Compound & Space group & System & Functional & Remark & Result \\
\hline
tetragonal LuTaO$_4$ (lutetium tantalate) & I4$_1$/a, no. 88 & (101) slab & ML-r2SCAN meta-GGA & - & γ$_{surf}$ 1.3 J/m² \\
cubic Y$_4$Bi$_3$ & I-43d, no. 220 & - & ML-r2SCAN+rVV10 & - & enthalpy of formation -1.0 eV atom⁻¹ \\
UZrO5 & Cc & - & ML-r2SCAN+U & - & optical permittivity ε$_{opt}$ 4.8 \\
cubic ScAs$_3$Se$_6$ (331) surface & P4$_3$32, no. 212 & from the bulk band edges & ML-HSE06 hybrid DFT & - & ionization energy 5.8 eV \\
melt-quenched amorphous W$_{61}$Zr$_9$N$_{30}$ & - & - & ML-r2SCAN meta-GGA & a learned potential made the glass; the modulus is about 15% above a fully relaxed glass's & Young modulus 227 GPa \\
orthorhombic NaInI$_4$ (sodium tetraiodoindate) & P2$_1$2$_1$2$_1$, no. 19 & I$_{i}$ & ML-r2SCAN+rVV10 with HSE06 band edges & further charges may be stable & (0/-) level relative to the valence band maximum 1.6 eV \\
AuGa2 on α-Ga2O3(0001) & - & - & ML-r2SCAN meta-GGA & - & interfacial energy 1.0 J/m² \\
amorphous Si60Ta40 oxynitride with 12% N & - & - & an ML model of a learned potential & - & density 4.3 g/cm3 \\
monoclinic BaSrNbCrO$_6$ (010) surface & P2$_1$/c, no. 14 & from the bulk band edges & ML-HSE06 hybrid DFT & - & ionization energy 6.3 eV \\
HfSi/α-Ga$_2$O$_3$(11-20) Schottky contact & - & - & ML-r2SCAN with HSE06 band edges & this method failed a lab check & Φ$_{Bn}$ 0.2 eV \\
CeAl2IO8 & Cmmm & - & ML-HSE06 hybrid DFT & - & estimated energy gap 1.2 eV \\
Pt5PdSiTe2 & I4mm & - & ML-r2SCAN meta-GGA & - & enthalpy of formation -0.4 eV atom⁻¹ \\
tetragonal BiZnO$_2$I & P4$_2$/nnm, no. 134 & - & ML-r2SCAN+rVV10 & - & shear modulus 28 GPa \\
Ag2NiScF7 & Imm2 & Ag migration by the vacancy mechanism, charge: 1, path: the easiest & ML-HSE06 on a learned potential's paths & - & E$_m$ 0.1 eV \\
cubic ZnAuTe (100) surface & F-43m, no. 216 & - & ML-RPBE & - & RPBE adsorption energy of H 0.2 eV \\
Ir2FeZn & Cm & - & ML-r2SCAN meta-GGA & - & plasma frequency 3.9 eV \\
hexagonal Ta$_6$NiAl$_2$ & P-62m, no. 189 & - & ML-r2SCAN meta-GGA & - & plasma frequency 3.4 eV \\
CuGa2 & I4/mcm & (210) surface & ML-r2SCAN meta-GGA & - & E$_{ads}$(S) from r2SCAN -1.0 eV \\
rhombohedral Mn$_2$Sb$_2$SeS$_3$ & R-3m, no. 166 & - & ML-r2SCAN meta-GGA & - & enthalpy of formation -0.6 eV atom⁻¹ \\
InAs/a-Al$_{0.8}$Si$_{0.2}$O$_{0.64}$N$_{0.64}$ interface & - & - & ML-r2SCAN with hybrid band edges & a learned potential made the glass; this method failed a lab check & electron barrier height 3.2 eV \\
trigonal NaMgSrAtO$_6$ & P312, no. 149 & - & ML-HSE06 hybrid DFT & - & estimated energy gap 2.8 eV \\
trigonal LiSrPO$_4$ (lithium strontium phosphate) & P31c, no. 159 & - & ML-r2SCAN, quasi-harmonic to first order & - & r²SCAN orientation-averaged coefficient of linear thermal expansion at 300 K 13 ppm/K \\
NbAs(101)/NiTe$_2$(0001) & - & - & ML-r2SCAN+rVV10 & this method failed a lab check & interface separation energy 1.4 J/m² \\
tetragonal In$_2$TeO$_4$ & I4/m, no. 87 & - & ML-r2SCAN+rVV10 & - & shear modulus 25 GPa \\